These calculated values have been blurred a little, so none is exact

Calculations on F on the O site beside Be on the Ga site in β-Ga2O3 with approximate HSE06 yield an energy gain upon Be_Ga(-1) + F_O(+1) → Be_Ga–F_O(0) of 1.21 eV.

Calculations on Zr on In's site next to a vacancy of In in bixbyite In2O3 with approximate HSE06 (remark: the host may rearrange around Zr_In–v_In(+1)) yield a transition level above valence band (+1/-2) of 2 eV.